These calculated values have been blurred a little, so none is exact

crystal  symmetry  system  theory  remark  result
bixbyite In2O3  -  nearest-neighbour pair of F substituting for O and the O vacancy  approximate HSE06  -  binding energy (positive if they attract) (F_O(+1) + v_O(+2) → F_O–v_O(+3)) -1.01 eV
monoclinic HfO2  P21/c  Al_Hf-Sr_Hf complex  approximate HSE06  the host may rearrange around Al_Hf–Sr_Hf(+1); a lower state of Al_Hf–Sr_Hf(+1) may be missing; the host may rearrange around Al_Hf–Sr_Hf(0)  ε(+1/0) measured down from the conduction band edge 5.52 eV
ZrSiO4  I41/amd  F on interstitial sites [+1], zircon-type  approximate HSE06  At the highest saddle the closed shell isn't the lowest electronic state  kinetic barrier to long-range diffusion (along [0 1 0]) 2.45 eV
α-quartz SiO2  -  phosphorus on the silicon site beside gallium replacing a silicon atom  approximate HSE06  -  energy released by the reaction Ga_Si(0) + P_Si(+1) → Ga_Si–P_Si(+1) -0.21 eV
wurtzite ZnO  P63mc  complex of substitutional silver on the zinc sublattice and sodium at a zinc site  approximate HSE06  a level of Na_Zn may be missing  energy lowering upon pairing, Ag_Zn(+1) + Na_Zn(-1) → Ag_Zn–Na_Zn(0) 0.37 eV
4H-SiC  P63mc  Al_Si-Mg_Si complex  approximate HSE06  -  fixed-charge binding energy for Al_Si(-1) + Mg_Si(-2) → Al_Si–Mg_Si(-3) -0.85 eV
beta-Si3N4  P63/m  first-neighbour pair formed by one Si atom in place of a host N atom and P on the Si sublattice  approximate HSE06  P_Si–Si_N(0) can rearrange into a lower defect; P_Si–Si_N can rearrange into a lower defect  binding energy in the neutral charge state 4.44 eV
Hf0.5Zr0.5O2 in hafnia's polar orthorhombic form, with Hf and Zr in alternate (001) planes  -  extra, interstitial H atom beside La substituting for Hf  approximate HSE06  -  binding energy for La_Hf(0) + H_i(+1) → La_Hf–H_i(+1) 0.22 eV
bulk 2H-WS2  -  nearest-neighbor pair of a Nb_W substitution and a C_S substitution  approximate HSE06  -  binding energy (positive if they attract) (C_S(0) + Nb_W(-1) → C_S–Nb_W(-1)) -0.63 eV
c-Si  -  substitutional Ge on the Si sublattice beside an Au_Si substitution  approximate HSE06  at or just beyond a band edge in HSE06  -1/-2 level relative to the VBM 0.74 eV
2H-MoS2  -  Cl substituting for S next to Se on the S site  approximate HSE06  Cl_S–Se_S(0) has its parts in two layers  binding energy (positive if they attract) (Cl_S(0) + Se_S(0) → Cl_S–Se_S(0)) 0.02 eV
rutile SnO2  -  substitutional Ga on the Sn site and the Al_Sn substitutional defect on neighbouring sites  approximate HSE06  -  binding energy (positive if they attract) (Fermi level at the conduction band's bottom) -0.9 eV